Estimates for ideal, clean interfaces

We ran estimated r2SCAN+rVV10 on an Au(111) [Fm-3m]/PbTi3O7(101) [P2_1/m] stack (remark: this method failed a lab check: work of separation) and found that its W_sep is 0.6 J m⁻².